{"formula": "amorphous Ge25Sb8S62Te5", "xc": "an ML model of a learned potential", "density [g/cm³]": 2.97}
{"formula": "F3NbP4(100) slab", "sg": "Pm-3m, #221", "xc": "ML-DFT-PBEsol", "surface energy [J/m²]": 0.06}